These calculated values have been blurred a little, so none is exact

approximate HSE gives a missing O atom neighboring F on the O site in ferroelectric orthorhombic hafnium(IV) oxide a (2+/+) level relative to the valence band maximum of 3.89 eV.

approximate HSE predicts that Sr on the Zr site neighboring Ge on the Zr site in baddeleyite (zirconium(IV) oxide) has a (2-/4-) level relative to the valence band maximum of 4.43 eV.

approximate HSE predicts that B on Si's site next to Ge on Si's site in α-quartz SiO2 (space group P3221) (remark: the host may rearrange around B_Si–Ge_Si(-3); some electrons of B_Si–Ge_Si(-3) may be the host's own; B_Si–Ge_Si(-3) may not be converged) has a (-/3-) level relative to the valence band maximum of 6.83 eV.